Machine-learning estimates, not calculations

Crystal & Case & Method & Remark & Ε(-2/-3) above the valence band maximum [eV] \\
\hline
monoclinic HfO2 & Mn interstitial beside Ba substituting for Hf & surrogate HSE06 & shallow levels aren't counted & 4.91 \\